These calculated values have been blurred a little, so none is exact.

For the (Ge$_\text{Zr}$ + Si$_\text{Zr}$) complex in monoclinic zirconia (P2$_1$/c, monoclinic), the metastable (0/-) defect level below the bottom of the conduction band expected from approximate HSE06 hybrid DFT is about 1.0 eV.
The entry for Sr on Hf's site next to interstitial H in monoclinic HfO2 (P21/c) (remark: the host may rearrange around Sr_Hf–H_i(+1)) records the approximate HSE06 hybrid DFT metastable (+/0) defect level below the bottom of the conduction band as 4.48 eV.
If approximate HSE06 hybrid DFT is used for the (C$_\text{O}$ + Y$_\text{Hf}$) complex in monoclinic ordered Hf$_{0.5}$Zr$_{0.5}$O$_2$ (Pc, monoclinic, an ordered alloy), the resulting metastable (2+/+) defect level below the bottom of the conduction band is 2.7 eV.
Evaluating the metastable (4-/5-) defect level below the bottom of the conduction band for the (C$_\text{Si}$ + O$_\text{N}$) complex in β-silicon nitride with approximate HSE06 hybrid DFT gives about 0.27 eV.
In this work, the metastable (0/-) defect level below the bottom of the conduction band for F on O's site next to La on Hf's site in monoclinic HfO2 (P21/c) at the approximate HSE06 hybrid DFT level is 0.18 eV.
Within the approximate HSE06 hybrid DFT approximation, the metastable (-/2-) defect level below the bottom of the conduction band for Be on Al's site next to interstitial H in wurtzite AlN (P63mc) takes the value 2.81 eV.
The approximate HSE06 hybrid DFT result for the metastable (0/-) defect level below the bottom of the conduction band of the (Al$_\text{La}$ + O$_\text{i}$) complex in A-type lanthanum oxide is 2.77 eV.
With approximate HSE06 hybrid DFT, the metastable (0/-) defect level below the bottom of the conduction band for the (Ga$_\text{Al}$ + Ge$_\text{Al}$) complex in alpha-alumina is about 2.33 eV.
[approximate HSE06 hybrid DFT] The metastable (0/-) defect level below the bottom of the conduction band for N on O's site next to a vacancy of Sc in cubic Sc2O3 (Ia-3) is 2.69 eV.
The approximate HSE06 hybrid DFT functional places the metastable (0/-) defect level below the bottom of the conduction band for P on Te's site next to a vacancy of Te in zinc-blende CdTe (F-43m) (remark: the host may rearrange around P_Te–v_Te(-1)) at 0.84 eV.
For the (Al$_\text{Zr}$ + C$_\text{O}$) complex in monoclinic ordered Hf$_{0.5}$Zr$_{0.5}$O$_2$ (Pc, monoclinic, an ordered alloy), the approximate HSE06 hybrid DFT metastable (-/2-) defect level below the bottom of the conduction band is 1.72 eV.
The approximate HSE06 hybrid DFT metastable (+/0) defect level below the bottom of the conduction band for the (Sn$_\text{In}$ + H$_\text{i}$) complex in InP (indium phosphide) is about 0.78 eV.
